- Y (R-3m), isolated Pt impurity: ML-r2SCAN+rVV10 enthalpy of solution from the pure element -1.8 eV